The fluorine self-interstitial (Fᵢ) in BaPbF₆ [R3̄m] was studied in ML-HSE06 hybrid DFT (remark: further charges may be stable), where its acceptor ionization energy (0/−) equals 2.32 eV.

A nitrogen atom occupying an oxygen lattice site (N_O) in Mo₂O₄(V₂O₇) [Pnma] was studied in ML-r2SCAN with HSE06 band edges (remark: further charges may be stable), where its acceptor ionization energy (0/−) equals 1.89 eV.

Within ML-r2SCAN+rVV10 with HSE06 band edges, a tellurium antisite on the calcium site (Te_Ca) in Ca₃Te₂S [Cc] (remark: further charges may be stable) is found to have an acceptor ionization energy (0/−) of 2.00 eV.

Within ML-r2SCAN with HSE06 band edges, a nitrogen atom occupying an oxygen lattice site (N_O) in MgTi₂O₂(PO₄)₂ [P2₁/c] (remark: further charges may be stable) is found to have an acceptor ionization energy (0/−) of 2.29 eV.

Within ML-DD-RSH-CAM, a hydrogen interstitial defect (Hᵢ) in Ta₂Pd₃Se₈ [Pbam] (remark: further charges may be stable) is found to have an acceptor ionization energy (0/−) of 1.12 eV.

Within ML-HSE06 hybrid DFT, Ge on P's site in Rb3Pu(PO4)2 [C2/m] (remark: further charges may be stable) is found to have an acceptor ionization energy (0/−) of 1.15 eV.

Within ML-r2SCAN with HSE06 band edges, Mg on La's site in LaBiCu2O2Se2 [P4mm] (remark: further charges may be stable) is found to have an acceptor ionization energy (0/−) of 0.02 eV.

Within ML-r2SCAN+rVV10 with HSE06 band edges, an antimony antisite on the calcium site (Sb_Ca) in Ca₃Y₂Sb₄ [C222₁] (remark: further charges may be stable) is found to have an acceptor ionization energy (0/−) of 0.30 eV.

Within ML-r2SCAN+rVV10 with HSE06 band edges, S on Ga's site in Sr8Ga16S31 [P1] (remark: further charges may be stable) is found to have an acceptor ionization energy (0/−) of 1.09 eV.

Within ML-HSE06 hybrid DFT, an indium antisite on the bismuth site (In_Bi) in BiIn₂AlS₆ [P2₁/m] (remark: further charges may be stable) is found to have an acceptor ionization energy (0/−) of 2.09 eV.

Interstitial N in Al8Ti3N12 [Cm] was studied in ML-HSE06 hybrid DFT (remark: further charges may be stable), where its acceptor ionization energy (0/−) equals 1.97 eV.

Within ML-r2SCAN+rVV10 with HSE06 band edges, a nitrogen atom occupying a selenium lattice site (N_Se) in WSe₂ [P6₃/mmc] (remark: further charges may be stable) is found to have an acceptor ionization energy (0/−) of 0.28 eV.

Within ML-r2SCAN with HSE06 band edges, In vacancy in Sr4InNbO8 [R-3m] (remark: further charges may be stable) is found to have an acceptor ionization energy (0/−) of 1.29 eV.

Within ML-HSE06 hybrid DFT, a tellurium antisite on the cesium site (Te_Cs) in CsDyCdTe₃ [Cmcm] (remark: further charges may be stable; 4f levels left out) is found to have an acceptor ionization energy (0/−) of 0.73 eV.

Within ML-r2SCAN with HSE06 band edges, Ni on Zn's site in ZnO [F-43m] (remark: further charges may be stable) is found to have an acceptor ionization energy (0/−) of 2.96 eV.

Li on Zn's site in Cu2ZnSiTe4 [I-42m] was studied in ML-HSE06 hybrid DFT (remark: further charges may be stable), where its acceptor ionization energy (0/−) equals 0.03 eV.

A magnesium atom occupying a scandium lattice site (Mg_Sc) in Y₃ScO₆ [Cmc2₁] was studied in ML-r2SCAN with HSE06 band edges (remark: further charges may be stable), where its acceptor ionization energy (0/−) equals 0.99 eV.

Within ML-r2SCAN with HSE06 band edges, a manganese atom occupying an arsenic lattice site (Mn_As) in ordered BeGeAs₀.₅P₁.₅ [C2] (remark: further charges may be stable) is found to have an acceptor ionization energy (0/−) of 0.59 eV.

Within ML-HSE06 hybrid DFT, a zinc antisite on the mercury site (Zn_Hg) in ordered Hg₀.₂Cd₀.₄Zn₀.₄Se [I4̄m2] (remark: further charges may be stable) is found to have an acceptor ionization energy (0/−) of 1.79 eV.

Be on B's site in BN [P63/mmc] was studied in ML-PBE0 (remark: further charges may be stable), where its acceptor ionization energy (0/−) equals 1.19 eV.

Within ML-HSE06 hybrid DFT, a carbon atom occupying a tellurium lattice site (C_Te) in GeTe [R3m] (remark: further charges may be stable) is found to have an acceptor ionization energy (0/−) of 0.04 eV.

A tellurium antisite on the fluorine site (Te_F) in CaCuTeF [P4/nmm] was studied in ML-r2SCAN with HSE06 band edges (remark: further charges may be stable), where its acceptor ionization energy (0/−) equals 0.31 eV.

Within ML-HSE06 hybrid DFT, a strontium atom occupying a rubidium lattice site (Sr_Rb) in Rb₂BaPa₂S₇ [I4/mmm] (remark: further charges may be stable) is found to have an acceptor ionization energy (0/−) of 2.48 eV.

Within ML-r2SCAN with HSE06 band edges, a palladium atom occupying a silicon lattice site (Pd_Si) in SiO₂ [P3₂21] (remark: further charges may be stable) is found to have an acceptor ionization energy (0/−) of 3.68 eV.